Wherever a method is named below, the value is a machine-learned estimate of what it would give, not a calculation or measurement. Some random noise has been added.

The table lists the surrogate r2SCAN interface segregation energy (lowest-energy interface site minus semiconductor bulk site) for one B atom in place of a host Si atom in the interfacial region of V (bcc)/Si(110) (remark: an idealized interface) as -1.5 eV.
With exchange and correlation described by surrogate r2SCAN, the segregation energy for Sb on the Si sublattice at the Ru2Si/SiGe(110) interface (remark: an idealized interface) is -0.89 eV.
The surrogate r2SCAN value of the segregation energy (final minus initial energy as the dopant leaves the semiconductor interior for the best interface site) for the Be_Ge substitutional defect sitting between the Ti5Si3 film and the Ge(110) surface (remark: an idealized interface) is about -1.1 eV.
What does surrogate r2SCAN give for the interfacial segregation energy of Ni3Ge on Si(110) with the Au_i defect at the interface (remark: an idealized interface)? -2.80 eV.
System: the Na_i defect at the SiGe(001) face beneath a layer of Zn (remark: an idealized interface); functional: surrogate r2SCAN; dopant segregation energy: -2.0 eV.
System: an extra Co atom between lattice sites at the Sn (white tin)/Si(001) interface (remark: an idealized interface); functional: surrogate r2SCAN; interfacial dopant segregation energy: -1.4 eV.
Using surrogate r2SCAN, we find that the interface segregation energy (referenced to the dopant inside the semiconductor, negative if the best interface site attracts it) for the B interstitial at the Tl/Si(001) interface (remark: an idealized interface) is -2.85 eV.
The best-site segregation energy (interface minus semiconductor interior) for a single Te atom replacing Si at the Si(001) face beneath a layer of amorphous Y2O3 (remark: an idealized interface; a learned potential made the glass), according to surrogate r2SCAN, is -0.1 eV.
